Properties predicted by machine learning for materials that may not exist

crystal, space group, case, method, remark, result
ordered ZnTe₀.₁₂₅Se₀.₈₇₅, #216, -, ML-HSE, -, estimated bandgap 2.09 eV
Zn-In-Ga compound ZnInGa₆, #25, (152)-oriented surface, ML-r²SCAN, -, workfunction 4.15 eV
Mg₃Cd₂Ga₂Hg₂Te₉Se, #5, -, ML-r2SCAN and r2SCAN+rVV10, -, optical dielectric constant 7.57
lithium strontium bismuth sulfide (LiSrBiS₃), #62, -, ML-r²SCAN, -, effective mass of electrons 0.48 m_e
rhenium diboride (10−10)/hafnium (0001) interface, -, -, ML-r2SCAN+rVV10, this method failed a lab check, reversible work per unit area to separate the interface into two free surfaces 5.55 J/m^2
yttrium niobium nitride (Y₃NbN₂), #194, (10-10)-oriented surface, ML-r²SCAN, -, surface energy γ 1.17 J/m^2
Mg₂OSe, #62, -, ML-r2SCAN+rVV10, -, estimated bandgap 2.95 eV
lithium zinc niobium sulfide (Li₃Zn₄NbS₈), #3, "antisite sulfur on the niobium sublattice, growth conditions most conducive to defect formation", ML-r2SCAN+rVV10 with HSE06 band edges, further charges may be stable, formation energy with the Fermi level at midgap 2.21 eV